{"formula": "triclinic Th2Be4SiCN8 (010)", "sg": "P-1", "xc": "ML-r²SCAN", "VBM depth below vacuum [eV]": 4.73}
{"formula": "monoclinic Ba2UO2(PO4)2", "sg": "C2/m", "xc": "ML-r2SCAN and HSE06", "static dielectric constant ε_0": 8.9}
{"formula": "triclinic RaSrCaIn6O12", "sg": "P1", "xc": "ML-r²SCAN", "static dielectric constant ε_0": 16.4}
{"formula": "In0.375Ga0.625As–GaAs0.5625Sb0.4375 heterointerface on InP(001)", "xc": "ML-HSE06+SOC", "remark": "this method failed a lab check", "E_c(GaAs0.5625Sb0.4375) - E_c(In0.375Ga0.625As) [eV]": 0.40}